The following values are all machine-learning estimates of the named functional's results, rather than calculations or measurements. Some random noise has been added.

System: one O atom in an interstitial position bound to a vacancy with three B on neighbouring lattice sites in silicon; functional: estimated HSE06; sequential binding energy (energy with which the preformed neutral cluster holds one further neutral interstitial): 1.9 eV.
The estimated HSE06 pair binding energy (energy of the isolated neutral defects minus that of the neutral pair) for the 1NN complex of a single Ga atom replacing Si with one Ta atom in an interstitial position in silicon is about 1.6 eV.
Estimated HSE06 | Si (Fd-3m) with one S atom in place of a host Si atom sitting right next to the O interstitial (remark: all defects neutral) | defect-pair binding energy | about 0.5 eV
The short answer is that the estimated HSE06 sequential binding energy (energy with which the preformed neutral cluster holds one further neutral interstitial) for Ti at an interstitial site bound to a vacancy decorated with four In on adjacent substitutional sites in germanium is 1.6 eV.
Our estimated HSE06 estimate of the pair binding energy for O substituting for Si immediately neighbouring a single N interstitial in SiGe, ordered as zinc blende (the real alloy is random) (remark: all defects neutral) is 1.29 eV.
